Estimated by a model fitted to DFT

Ta on W's site next to Ti on W's site in bulk 2H-WSe2 was studied in ML-estimated HSE06, where its association energy for Ta_W(-1) + Ti_W(-1) → Ta_W–Ti_W(-2) equals -0.51 eV.
Within estimated HSE06, interstitial H next to interstitial N in bixbyite Sc2O3 is found to have a neutral binding energy of 3.86 eV.
The I_O-V_Zn pair in wurtzite ZnO was studied in ML-estimated HSE06, where its binding energy (positive if they attract) (I_O(+1) + v_Zn(0) → I_O–v_Zn(+1)) equals 3.47 eV.
Within ML-estimated HSE06, a bromine atom occupying a carbon site paired with phosphorus replacing a silicon atom in 4H-SiC (P63mc) is found to have a reaction energy gain for Br_C(+1) + P_Si(+1) → Br_C–P_Si(+2) of 0.61 eV.
A complex of Lu at a site normally held by Al and the Y_Al substitutional defect at nearest-neighbour separation in α-Al2O3 was studied in ML-predicted HSE06, where its complex binding energy for total charge 0 equals 0.07 eV.
Within ML-HSE06, the first-neighbour pair formed by C substituting for O and the O_i defect in rutile GeO2 (P42/mnm) is found to have an energy lowering upon pairing, C_O(-2) + O_i(0) → C_O–O_i(-2) of 1.28 eV.
Within surrogate HSE06, the 1NN complex of a vacant O site with Fe occupying one Hf site in zircon-type HfSiO4 is found to have a neutral-state association energy of 3.3 eV.
Substitutional tellurium on the oxygen sublattice beside magnesium replacing a silicon atom in α-quartz SiO2 was studied in estimated HSE06, where its pair binding energy (Mg_Si(+1) + Te_O(+2) → Mg_Si–Te_O(+3)) equals 6.85 eV.
Within ML-estimated HSE06, the P_Si-Cr_i complex in silicon is found to have an energy released by the reaction P_Si(+1) + Cr_i(0) + e⁻ → P_Si–Cr_i(0) of 0.16 eV.
Within estimated HSE06, the Se monovacancy and a single O atom replacing Se side by side in zinc-blende ZnSe is found to have a fixed-charge binding energy for O_Se(0) + v_Se(+2) → O_Se–v_Se(+2) of 0.22 eV.
The P_Al-Ti_Al complex in wurtzite AlN was studied in ML-HSE06, where its binding energy (positive if they attract) (P_Al(0) + Ti_Al(-1) → P_Al–Ti_Al(-1)) equals 0.99 eV.
Within ML-HSE06, a vacant Zr site beside Ta at a Zr site in HfZrO4 (Pc) (an ordered alloy) is found to have a neutral-state association energy of 3.59 eV.
The Cu_i defect next to the Ge vacancy in germanium was studied in ML-predicted HSE06, where its pair binding energy (v_Ge(-3) + Cu_i(+1) → v_Ge–Cu_i(-2)) equals 1.54 eV.
Within surrogate HSE06, F substituting for N paired with a single Cl atom replacing N at nearest-neighbour distance in wurtzite GaN (P63mc) is found to have a fixed-charge binding energy (q = 0) of 0.82 eV.
A Fe interstitial beside a Si atom occupying a Ga site in zinc-blende GaAs (F-43m) was studied in ML-estimated HSE06, where its neutral-state association energy equals 0.08 eV.
Zr substituting for Mo beside Al replacing a Mo atom in 2H-MoS2 (P63/mmc) was studied in ML-predicted HSE06, where its binding energy with the Fermi level at the conduction band's bottom equals -1.86 eV.